# Surrogate-model predictions for materials that may not exist (not first-principles results)

When Mg8Cu2AgRh3 [Cmmm] is calculated with ML-DFT-r2SCAN, the predicted energy gap is 0.00 eV. We ran ML-DD-RSH-CAM on a Se dopant on a Sb site in half-Heusler TmPtSb (remark: further charges may be stable; 4f levels left out) and found that its (1+/0) thermodynamic transition level above the valence band edge is 0.59 eV. We ran ML-r2SCAN+rVV10 on HoHgW2O8 [P21/c] and found that its bulk modulus B_0 is 72 GPa. When Y4Rh5Ga [P4/mmm] is calculated with ML-DFT-r2SCAN, the predicted energy gap is 0.00 eV. We ran ML-r2SCAN+U and HSE06 on SrMgF5 [P212121] and found that its static dielectric constant is 8.4. We ran ML-DFT-r2SCAN on the largely disordered Pb3Al–amorphous ZrO2 interface, interfacial oxygen 2 nm⁻² (remark: a learned potential made the glass; this method failed a lab check) and found that its eWF is 4.02 eV. When amorphous Si86La14 oxynitride with 30% N is calculated with ML-r2SCAN+rVV10 (remark: a learned potential made the glass), the E-modulus is 106 GPa. When the (01-18) Y2AlTe surface [R-3m] is calculated with ML-RPBE, the ΔE_H (RPBE) is -0.49 eV. We ran ML-r2SCAN+rVV10 on P42/mnm MoO2 (100) grown on R-3m RbTbSe2 (10-14) (remark: this method failed a lab check) and found that its work of separation per unit area is 0.59 J m-2. We ran ML-DFT-r2SCAN on amorphous Si64Al25B11 oxynitride with 22% N (remark: a learned potential made the glass) and found that its ε_s is 5.50. When La2Ag2SeSO2 [C2/c] is calculated with ML-DFT-r2SCAN, the bulk modulus B_0 is 76 GPa. We ran ML-r2SCAN+rVV10 with HSE06 band edges on Fm-3m NbN(100) on P-3m1 SrMg2Sb2(0001) (remark: this method failed a lab check) and found that its n-SBH is 0.43 eV. When CrMnIrGe [F-43m] is calculated with ML-DFT-r2SCAN, the unscreened plasma frequency is 2.66 eV. We ran ML-r2SCAN+rVV10 on Y(0001) on Pb-ended PbTiO3(100) (tetragonal perovskite structure) (remark: this method failed a lab check) and found that its interface separation energy is 1.80 J m-2. When an Al0.625Ga0.375As0.0625Sb0.9375/Ge heterostructure on a (001) AlAs substrate is calculated with ML-HSE06+SOC (remark: this method failed a lab check), the conduction band offset E_c(Ge) − E_c(Al0.625Ga0.375As0.0625Sb0.9375) is 0.01 eV. We ran ML-DFT-r2SCAN on amorphous Ni74Zr22P4 (remark: a learned potential made the glass) and found that its formation energy is -0.33 eV per atom. We ran ML-DFT-r2SCAN on a-Co76Ni14Si10 (remark: a learned potential made the glass) and found that its formation energy is 0.01 eV per atom. We ran an ML model of the study of adsorption in HSE06+D4 (starting from r2SCAN's structures) on the (110) surface of Ti7Fe17Si8 [Fm-3m] and found that its adsorption energy of chlorine from HSE06 with the D4 dispersion correction is -2.76 eV. We ran ML-DFT-r2SCAN on the (111) surface of Sr2Y2Se5 [Pbam] and found that its E_vac − E_VBM is 5.01 eV. We ran ML-DFT-HSE06 on C12H24Ca2N6NiO24 [P-1] and found that its predicted energy gap is 3.79 eV. We ran ML-DFT-r2SCAN on the (1 1 0) ordered In0.8Al0.2N surface [P21] and found that its E_vac − E_VBM is 5.41 eV. When a β-(AlxGa1−x)2O3 (x = 0.625)/β-Ga2O3 heterostructure on a (010) β-In0.25Ga1.75O3 substrate is calculated with an ML model of a dielectric-dependent hybrid+SOC (remark: this method failed a lab check), the conduction band offset E_c(β-Ga2O3) − E_c(β-Al1.25Ga0.75O3) is -1.23 eV. We ran ML-r2SCAN+rVV10 on TiC (100)/1L-ZrSe2 and found that its work per unit area to rigidly separate the interface is 0.54 J m-2. When Si12B13O24N13 [P-6] is calculated with ML-DFT-r2SCAN, the shear elastic modulus is 39.9 GPa. When an As monovacancy in MgGeAsP [I212121] is calculated with ML-DFT-HSE06 (remark: further charges may be stable), the (0/1-) thermodynamic transition level above the valence band edge is 0.80 eV. We ran ML-r2SCAN+rVV10 on Fm-3m Au (100) grown on Fm-3m YSb (100) (remark: this method failed a lab check) and found that its work of separation per unit area is 1.76 J m-2. We ran ML-r2SCAN+rVV10 on Tl2YP2S7 [I41/a] and found that its m_h is 1.99 m0. When C2/m CuNbO3(110) on Cmce KO(010) is calculated with ML-r2SCAN+rVV10 with HSE06 band edges, the valence band offset E_v(CuNbO3) − E_v(KO) is -0.37 eV. We ran ML-r2SCAN+rVV10 with HSE06 band edges on Fm-3m Ar(100) on Cmcm MgTi2O5(001) and found that its valence band offset E_v(Ar) − E_v(MgTi2O5) is -4.19 eV. When HfSr2S4 [Pnma] is calculated with ML-HSE06 with spin-orbit coupling where it matters, over all directions, the m_e* is 0.91 m0. We ran ML-r2SCAN+rVV10 on the (0001) TlLaSnCl6 surface [P-31c] and found that its E_vac − E_VBM is 6.54 eV. We ran ML-r2SCAN+rVV10 on amorphous Y64Ge19Si17 oxide (remark: a learned potential made the glass) and found that its formation energy is -3.30 eV per atom.